# Machine-learning estimates for possibly hypothetical materials (not simulated directly)

Q: What does ML-hybrid DFT (HSE06) give for CaAl2Ti3O10 (calcium aluminum titanium oxide) (space group No. 38) (remark: without LO-TO splitting)?
A: The highest zone-center phonon is 898 cm⁻¹.

Task: estimate the ML-r2SCAN with HSE06 band edges result for 6H-SiC(000-1) covered by Ni3Sn4 (remark: this method failed a lab check).
Answer: electron barrier 1.4 eV

Q: What does ML-revTPSS give for La3CoSi3 (space group C2/m)?
A: The formation energy is -0.7 eV per atom.

Task: estimate the ML-HSE06 + SOC result for GaAs0.25Sb0.75/In0.25Ga0.75Sb on InP(001) (remark: this method failed a lab check).
Answer: hole barrier from the first layer into the second -0.3 eV

Task: estimate the ML-DD-RSH-CAM result for a vacant S site (Va_S) in S15H13F (space group No. 163) (remark: further charges may be stable).
Answer: transition level above valence band (0/-1) 4.1 eV

Q: What does ML-DFT (r2SCAN) give for Pt3Zn on ZnS(110)?
A: The interface energy is 1.2 J/m².

Task: estimate the ML-r2SCAN+U result for a (010)-oriented surface of LiSrP (lithium strontium phosphide) (space group No. 62).
Answer: surface energy 0.9 J/m²

Q: What does ML-DFT-PBEsol give for Hf2TaNi9 intermetallic (space group No. 164)?
A: The estimated band gap is 0.0 eV.